Rough figures, taken from calculations and perturbed at random

[approximate HSE06] diamond, substitutional P on the C site immediately neighbouring substitutional Mg on the C site: binding energy (positive if they attract) (Fermi level at the valence band's top) = 0.43 eV
[approximate r2SCAN] GeO2, Li interstitial in charge state +1, α-quartz: migration barrier (along [0 0 1]) = 0.28 eV
[approximate HSE06] o-HfO2 in Pca21, complex of N at a site normally held by O and Si on the Hf sublattice at nearest-neighbour separation: neutral-state association energy = 0.78 eV
[approximate HSE06] α-quartz SiO2, nearest-neighbour pair of substitutional Hf on the Si site and the N-on-O substitution: binding energy (positive if they attract) (Hf_Si(0) + N_O(+1) + h⁺ → Hf_Si–N_O(+2)) = 1.6 eV
[approximate HSE06] 3C-SiC in F-43m, vacant Si site beside an O_C substitution: location of ε(+1/0) above the valence band edge = 0.91 eV
[approximate HSE06] α-GaN, Li_Ga-Sn_Ga complex: +1/0 level relative to the VBM = 0.99 eV
[approximate HSE06] rock-salt MgO, nearest-neighbor pair of a Na_Mg substitution and a Na_Mg substitution: E(0/-1) − E_VBM = 0.74 eV
[approximate HSE06] cubic Y2O3 in Ia-3, O_i-O_i pair: binding energy (positive if they attract) (between neutral defects) = 0.28 eV
[approximate HSE06] crystalline InGaZnO4, with Ga and Zn ordered in rows, nearest-neighbor pair of a vacant gallium site and lithium replacing a zinc atom (remark: the host may rearrange around Li_Zn–v_Ga(+1); Li_Zn–v_Ga can rearrange into a lower defect; the host may rearrange around v_Ga(0); v_Ga can rearrange into a lower defect): binding energy (positive if they attract) (Li_Zn(+1) + v_Ga(0) → Li_Zn–v_Ga(+1)) = 2.29 eV
[approximate HSE06] zinc-blende AlAs, Si_Al-V_As complex (remark: Si_Al–v_As(-2) can rearrange into a lower defect; Si_Al–v_As can rearrange into a lower defect; at or just beyond a band edge in HSE06): location of ε(-1/-2) above the valence band edge = 2.04 eV
[approximate HSE06] 2H-MoS2 in P63/mmc, Ta on the Mo sublattice and F at a site normally held by S side by side: E_B (neutral) = 1.88 eV
[approximate HSE06] orthorhombic Si2N2O, interstitial H next to interstitial H: binding energy (positive if they attract) (H_i(+1) + H_i(+1) → H_i–H_i(+2)) = -0.89 eV